# Machine-learning estimates for known or invented materials

[ML-r2SCAN] amorphous Fe79B10Ta11 (remark: a learned potential made the glass): density = 9.1 g/cm³
[ML-r2SCAN with HSE06 band edges] monoclinic Sr2Ca(BO3)2 (C2/m), silicon dopant on a boron site (Si_B) (remark: further charges may be stable): transition level above valence band (0/-1) = 4.0 eV
[ML-r2SCAN+rVV10] C4H5O4NTe (P-1): shear modulus = 11 GPa
[ML-r2SCAN+rVV10 with HSE06 band edges] Ta2Se/monolayer PtS2 junction (remark: this method failed a lab check): electron barrier = 0.5 eV